Output of a DFT surrogate for known or invented materials.

Within ML-r²SCAN+rVV10, against HSE06's band edges, a Li-for-Zn substitution (Li(Zn)) in ordered Zn0.5Cd0.5Te (space group I-42d, No. 122) is found to have a defect's deepest level, from the nearer band edge of 0.177 eV.

Within ML-r²SCAN, against HSE06's band edges, interstitial Fe in In2Si2O7 (space group C2/m) is found to have a defect's deepest level, from the nearer band edge of 1.99 eV.

Within ML-r²SCAN+rVV10, against HSE06's band edges, V on Te's site in MgCd3Te4 (space group Amm2) is found to have a defect's deepest level, from the nearer band edge of 0.74 eV.

A vanadium-for-Sn substitution in CaSnO3 (calcium metastannate) (space group R-3, No. 148) was studied in ML-r²SCAN, against HSE06's band edges, where its defect's deepest level, from the nearer band edge equals 2.04 eV.

A Sn-for-Ta substitution (Sn(Ta)) in BaO16Ta6 (space group Amm2, No. 38) was studied in ML-r²SCAN, against HSE06's band edges, where its defect's deepest level, from the nearer band edge equals 0.62 eV.

A Cu-for-Zn substitution (Cu(Zn)) in ZnSe (zinc monoselenide) (space group P63mc, No. 186) was studied in ML-r²SCAN, against HSE06's band edges, where its defect's deepest level, from the nearer band edge equals 1.05 eV.

A Sb-for-Se substitution (Sb(Se)) in Ag2CaSSe3Si (space group Cm, No. 8) was studied in ML-r²SCAN, against HSE06's band edges, where its defect's deepest level, from the nearer band edge equals 0.53 eV.

Within ML-r²SCAN, against HSE06's band edges, a Ge-for-Sc substitution (Ge(Sc)) in InP4Sc3 (space group P-43m, No. 215) is found to have a defect's deepest level, from the nearer band edge of 0.429 eV.

A Sb-for-W substitution (Sb(W)) in ordered W0.5Mo0.5O3 (space group Amm2, No. 38) was studied in ML-r²SCAN, against HSE06's band edges, where its defect's deepest level, from the nearer band edge equals 1.02 eV.

Within ML-r²SCAN, against HSE06's band edges, an Ag-for-Mg substitution (Ag(Mg)) in MgB7 (magnesium heptaboride) (space group Imma, No. 74) is found to have a defect's deepest level, from the nearer band edge of 0.92 eV.

Within ML-r²SCAN+rVV10, against HSE06's band edges, a Si-for-P substitution (Si(P)) in Al14As3P11 (space group P3, No. 143) is found to have a defect's deepest level, from the nearer band edge of 0.63 eV.

Within ML-r²SCAN+rVV10, against HSE06's band edges, a Ni-for-Cd substitution (Ni(Cd)) in Ag2CdSSe3Si (space group Cm, No. 8) is found to have a defect's deepest level, from the nearer band edge of 0.485 eV.

Within ML-r²SCAN, against HSE06's band edges, Nb on Sn's site in Sn3GeS8 (space group Immm) is found to have a defect's deepest level, from the nearer band edge of 0.59 eV.

A Mg-for-As substitution (Mg(As)) in AsClO5 (space group Cc, No. 9) was studied in ML-r²SCAN, against HSE06's band edges, where its defect's deepest level, from the nearer band edge equals 2.15 eV.

V on Al's site in Al2CS (space group I-42d) was studied in ML-r²SCAN, against HSE06's band edges, where its defect's deepest level, from the nearer band edge equals 0.80 eV.

Within ML-r²SCAN, against HSE06's band edges, a Tc-for-Si substitution (Tc(Si)) in ordered Cd0.5Zn0.5SiP2 (space group I-4, No. 82) is found to have a defect's deepest level, from the nearer band edge of 0.88 eV.

Within ML-r²SCAN, against HSE06's band edges, Au on Zn's site in CsLaZnTe3 (space group Cmcm) is found to have a defect's deepest level, from the nearer band edge of 0.70 eV.

Within ML-r²SCAN+rVV10, against HSE06's band edges, the H interstitial (H(i)) in BCsSe3 (space group P21/c, No. 14) is found to have a defect's deepest level, from the nearer band edge of 1.02 eV.

Within ML-r²SCAN+rVV10, against HSE06's band edges, a missing vanadium atom (Va(V)) in AgAu3O16V4 (space group P-1, No. 2) is found to have a defect's deepest level, from the nearer band edge of 0.74 eV.

Within ML-r²SCAN, against HSE06's band edges, an In-for-Si substitution (In(Si)) in BeMgP4Si2 (space group I-4, No. 82) is found to have a defect's deepest level, from the nearer band edge of 0.340 eV.

Within ML-r²SCAN+rVV10, against HSE06's band edges, an Ag-for-Ba substitution (Ag(Ba)) in Ba4In2Se5Te2 (space group P4/mbm, No. 127) is found to have a defect's deepest level, from the nearer band edge of 0.58 eV.

The Na interstitial (Na(i)) in ordered Mg0.75Zn0.25Co2O4 (space group P3, No. 143) was studied in ML-r²SCAN, against HSE06's band edges, where its defect's deepest level, from the nearer band edge equals 0.81 eV.

A Ni-for-Y substitution (Ni(Y)) in AlN2Y (space group Pmc21, No. 26) was studied in ML-r²SCAN, against HSE06's band edges, where its defect's deepest level, from the nearer band edge equals 1.24 eV.

A Cu-for-Hg substitution (Cu(Hg)) in ordered Hg0.25Zn0.75S (space group Pmn21, No. 31) was studied in ML-r²SCAN, against HSE06's band edges, where its defect's deepest level, from the nearer band edge equals 1.05 eV.

Interstitial Si in Ga4SnO8 (space group C2/m) was studied in ML-r²SCAN, against HSE06's band edges, where its defect's deepest level, from the nearer band edge equals 1.33 eV.

Within ML-r²SCAN+rVV10, against HSE06's band edges, the C interstitial (C(i)) in HfSe3Sn (space group Pnma, No. 62) is found to have a defect's deepest level, from the nearer band edge of 0.454 eV.

A Lu-for-Sr substitution (Lu(Sr)) in O3Sr (space group Aea2, No. 41) was studied in ML-r²SCAN, against HSE06's band edges, where its defect's deepest level, from the nearer band edge equals 1.21 eV.

Within ML-r²SCAN, against HSE06's band edges, Ni on Al's site in GaAlAsP (space group R3m) is found to have a defect's deepest level, from the nearer band edge of 0.70 eV.

Within ML-r²SCAN, against HSE06's band edges, a Ru-for-Co substitution (Ru(Co)) in Co2Sb2ScTa (space group I-42d, No. 122) is found to have a defect's deepest level, from the nearer band edge of 0.470 eV.

The H interstitial (H(i)) in ordered Ge0.125Si0.875O2 (space group P3121, No. 152) was studied in ML-r²SCAN, against HSE06's band edges, where its defect's deepest level, from the nearer band edge equals 2.65 eV.

Within ML-r²SCAN+rVV10, against HSE06's band edges, the H interstitial (H(i)) in BeS (beryllium monosulfide) (space group F-43m, No. 216) is found to have a defect's deepest level, from the nearer band edge of 1.75 eV.

A missing N atom (v(N)) in N3TaTh (space group R3m, No. 160) was studied in ML-r²SCAN, against HSE06's band edges, where its defect's deepest level, from the nearer band edge equals 0.331 eV.